Surrogate-model predictions

{"formula": "Si", "sg": "Fd-3m", "case": "+2 state of Fe(i), diamond-cubic", "xc": "ML-predicted r2SCAN", "activation energy for migration [eV]": 0.68}
{"formula": "BeO", "case": "interstitially diffusing N, q = +1, wurtzite", "xc": "ML-HSE06", "hopping barrier for long-range diffusion [eV]": 2.31}
{"formula": "3C-SiC", "case": "O_C-V_C pair with charge -2", "xc": "ML-predicted HSE06", "kinetic barrier to long-range diffusion [eV]": 4.28}
{"formula": "TiO2", "sg": "P42/mnm", "case": "migration of interstitial Fe, rutile, charge +1", "xc": "surrogate r2SCAN", "migration barrier [eV]": 0.54}
{"formula": "YF3", "sg": "Pnma", "case": "migration of interstitial Lu, orthorhombic, charge +1", "xc": "surrogate HSE06", "hopping barrier for long-range diffusion [eV]": 1.38}
{"formula": "TiN", "case": "N-site Zr with an adjacent N vacancy, rock-salt", "xc": "surrogate r2SCAN", "migration energy [eV]": 3.74}
{"formula": "CdTe", "sg": "F-43m", "case": "vacancy-assisted Ti on Cd sites (with V_Cd) carrying total charge 0, zinc-blende", "xc": "estimated r2SCAN", "migration barrier [eV]": 1.36}
{"formula": "hexagonal La2O3", "case": "0 state of the interstitial S atom", "xc": "estimated r2SCAN", "energy barrier for diffusion (excluding formation) [eV]": 0.95}
{"formula": "ZrO2", "sg": "P42/nmc", "case": "Cu migration by the vacancy mechanism, tetragonal, on Zr's site, paired with a vacancy of Zr, charge -6", "xc": "ML-estimated HSE06", "migration barrier [eV]": 2.68}
{"formula": "bixbyite Sc2O3", "case": "W(Sc) diffusing via V(Sc), q = 0", "xc": "surrogate HSE06", "migration energy [eV]": 3.39}
{"formula": "zircon, ZrSiO4", "case": "interstitially diffusing Ti carrying total charge 0", "xc": "ML-estimated HSE06", "migration barrier [eV]": 0.6}
{"formula": "Cu2O", "case": "+4 state of mobile interstitial Zr, cuprite", "xc": "ML-predicted r2SCAN", "kinetic barrier to long-range diffusion [eV]": 1}
{"formula": "C", "case": "Mn_C bound to a nearest-neighbour C vacancy [-2], diamond-cubic", "xc": "estimated r2SCAN", "migration enthalpy [eV]": 6.8}
{"formula": "hcp Co", "case": "Ni_Co with a neighbouring V_Co", "xc": "ML-estimated r2SCAN", "rate-limiting migration barrier [eV]": 0.78}
{"formula": "LaAlO3", "sg": "R-3c", "case": "Sn migration by the interstitial mechanism, rhombohedral, charge +4", "xc": "estimated r2SCAN", "migration barrier [eV]": 2.06}
{"formula": "GaN", "case": "I_i^+1, wurtzite", "xc": "ML-r2SCAN", "migration barrier [eV]": 1.13}